Machine-learning estimates, not calculations

crystal & functional & ideal work of separation [J m⁻²] \\
\hline
P6$_3$/m Si$_3$N$_4$(10$\bar{1}$0) covered by Pm$\bar{3}$m KTaO$_3$(110) & surrogate r²SCAN+rVV10 & 1.7 \\
Fm-3m SrS(100) on I-42d AgInS2(110) & surrogate r²SCAN+rVV10 & 0.6 \\
Fm-3m PtIn2(111) on Fm-3m ScAs(100) & surrogate r²SCAN+rVV10 & 1 \\
KAuO2 (001)/Rb2PtCl6 (111) junction & surrogate r²SCAN+rVV10 & 0.4 \\